Estimated by a model fitted to DFT

Crystal & Space group & Case & Theory & Remark & Result \\
\hline
4H-SiC & P63mc & extra, interstitial Si atom beside a Li interstitial & estimated HSE06 & shallow levels aren't counted & transition level above valence band (+2/+1) 1.24 eV \\
monoclinic HfO2 & - & La on Hf's site next to P on Hf's site & ML-HSE06 & - & binding energy (positive if they attract) (between neutral defects) 4.4 eV \\